Estimates for ideal, clean interfaces

| compound | functional | remark | work of separation W_sep [J/m2] |
|---|---|---|---|
| Pm-3m TmAu(110) on C2/m Ga2O3(100) | surrogate r2SCAN+rVV10 | this method failed a lab check: work of separation | 1.6 |